{"compound": "NiCoSc2Ge", "space_group": "Imm2", "method": "ML-r²SCAN", "real part of the relative permittivity at 633 nm": 0}
{"compound": "BaTiNi2P2", "space_group": "P-3m1", "method": "ML-r²SCAN", "remark": "probably metallic, and in good metals electrons carry most of the heat", "minimum lattice thermal conductivity [W m⁻¹ K⁻¹]": 1.0}
{"compound": "ZrSrSeO6", "space_group": "P312", "method": "ML-r²SCAN", "intensity of the strongest infrared line [km/mol]": 2645}
{"compound": "Ru5NbSn4", "space_group": "R3m", "method": "ML-r²SCAN", "highest plasma frequency ωp in any direction [eV]": 3.0}
{"compound": "Ca6SnO8", "space_group": "Fm-3m", "method": "ML-r2SCAN + spin-orbit coupling", "linear spin-splitting coefficient of the conduction band [eV Å]": 0.000}
{"compound": "TaIr5Cu4", "space_group": "P4/mmm", "method": "ML-r²SCAN", "estimated band gap including spin-orbit coupling [eV]": 0.0}
{"compound": "EuRb3F7", "space_group": "Cm", "method": "ML-r²SCAN", "magnetic polarization J [T]": 0.29}
{"compound": "Ba2Pt6Al", "space_group": "R-3m", "method": "ML-r²SCAN", "Im(ε) at 633 nm": 22}